Estimates from a network trained on simulations for real and hypothetical materials (not simulated directly)

ML-r2SCAN with HSE06 band edges run on tetragonal In2MgSiAs4 [I-42m], Mg on the In site, at the chemical potential limit most favorable to the defect (remark: further charges may be stable) finished: formation energy in the -1 charge state with the Fermi level at the valence band maximum = 1.03 eV
ML-r2SCAN with HSE06 band edges run on triclinic SnTiSr2Si2O10 [P-1], vacant Sn site, at the chemical potential limit most favorable to the defect (remark: further charges may be stable) finished: formation energy in the -1 charge state with the Fermi level at the valence band maximum = 8.12 eV
ML-r2SCAN with HSE06 band edges run on monoclinic SnSiS3 [P21], Co atom occupying a Si lattice site, at the chemical potential limit most favorable to the defect (remark: further charges may be stable) finished: formation energy in the -1 charge state with the Fermi level at the valence band maximum = 2.36 eV
ML-r2SCAN+rVV10 with HSE06 band edges run on orthorhombic LaOF [Pnma], F on the O site, at the chemical potential limit most favorable to the defect (remark: further charges may be stable) finished: formation energy in the -1 charge state with the Fermi level at the valence band maximum = 6.67 eV
ML-r2SCAN+rVV10 with HSE06 band edges run on monoclinic Mg3Te2Se [Cc], F atom occupying a Te lattice site, at the chemical potential limit most favorable to the defect (remark: further charges may be stable) finished: formation energy in the -1 charge state with the Fermi level at the valence band maximum = 4.55 eV
ML-r2SCAN+rVV10 with HSE06 band edges run on As2S3 [Pnma], P on S's site, in the growth that favours it most (remark: further charges may be stable) finished: formation energy in the -1 charge state with the Fermi level at the valence band maximum = 2.02 eV
ML-r2SCAN with HSE06 band edges run on BaY4Si5O17 [P21/m], Zr on Y's site, in the growth that favours it most (remark: further charges may be stable) finished: formation energy in the -1 charge state with the Fermi level at the valence band maximum = 7.95 eV
ML-r2SCAN+rVV10 with HSE06 band edges run on cubic GaZn3Li3As4 [P-43m], vacant As site, at the chemical potential limit most favorable to the defect (remark: further charges may be stable) finished: formation energy in the -1 charge state with the Fermi level at the valence band maximum = 3.09 eV
ML-r2SCAN with HSE06 band edges run on tetragonal CuBS2 [I-42d], H interstitial, at the chemical potential limit most favorable to the defect (remark: further charges may be stable) finished: formation energy in the -1 charge state with the Fermi level at the valence band maximum = 3.47 eV
ML-r2SCAN with HSE06 band edges run on Mg2TeS [Cm], Mg vacancy, in the growth that favours it most (remark: further charges may be stable) finished: formation energy in the -1 charge state with the Fermi level at the valence band maximum = 3.24 eV
ML-r2SCAN+rVV10 with HSE06 band edges run on Ag2MgSnTe4 [I-42m], C on Mg's site, in the growth that favours it most (remark: further charges may be stable) finished: formation energy in the -1 charge state with the Fermi level at the valence band maximum = 3.94 eV
ML-r2SCAN with HSE06 band edges run on tetragonal Ga2NaSrS4 [I-4], vacant S site, at the chemical potential limit most favorable to the defect (remark: further charges may be stable) finished: formation energy in the -1 charge state with the Fermi level at the valence band maximum = 3.52 eV